According to ML-r²SCAN, monoclinic LaAg3In2 in C2/m, No. 12 has a modulus of rigidity of 23.5 GPa.
According to ML-r²SCAN, tetragonal Nb2VSnC2S2 in P4/m, No. 83 has a modulus of rigidity of 49 GPa.